In place of calculations or measurements, all entries below give a machine-learned model's estimate of what the named method would yield. Some random noise has been added.

The entry for a pair of adjacent defects in Ge (Fd-3m) comprising substitutional Se and a monovacancy records the ML-HSE06 neutral binding energy (referenced to the two isolated neutral defects, positive if pairing is favoured) as 2.4 eV.
For the Ir(111)/rock salt-type TiN(110) interface with 0.65 ML of S (remark: this method has passed no lab check, and failed one on pairs that react), the work of separation (relaxed, with the impurity staying on whichever surface gives the lower energy) at the ML-r2SCAN+rVV10 level of theory is 2.28 J/m2.
The table lists the ML-HSE06 pair dissociation energy (energy needed to split the neutral pair into isolated neutral defects) for the C_i defect paired with the Li_Si substitutional defect at nearest-neighbour distance in 4H-SiC as 3.83 eV.
In this work, the complex binding energy (sum of the two neutral formation energies minus that of the neutral pair) for an interstitial Sc atom as a nearest neighbour of substitutional Cl on the O site in orthorhombic Si2N2O at the ML-HSE06 level is -0.6 eV.
